Properties predicted by machine learning for known or invented materials (not simulated directly):

When 2L black P is calculated with ML-r2SCAN+rVV10 (remark: this method failed a lab check), the work of separation is 0.374 J/m².